- Ta₄Nb₂Zn₂In₅S₁₆ (R-3m): ML-r2SCAN+rVV10 imaginary part of the dielectric constant due to interband transitions at 1.25 eV 4.8
- MgB₂C₂ (Cmce): ML-r2SCAN sum of IR intensities 6573 km/mol
- La₂HfRh₃ (P4/mmm): ML-r2SCAN elastic stiffness C33 159 GPa
- Cs₆O₂Se (P31m): ML-r2SCAN+rVV10 shifted to the HSE06 gap refractive index at 589 nm (E ⊥ c) 2.0
- As₁₀In₃ (R-3m): ML-r2SCAN+rVV10 speed of sound (transverse waves) 2.0 km s⁻¹
- Ba2Sr5P2Pb2S6 (Cc): ML-HSE06 predicted Eg^dir (with SOC) 1.7 eV
- Rh₂SiSb (Pmc2₁): ML-r2SCAN imaginary part of the dielectric constant due to interband transitions at 0.75 eV 6
- La3CTe (P21/m): ML-r2SCAN+rVV10 imaginary permittivity ε″ at 633 nm 9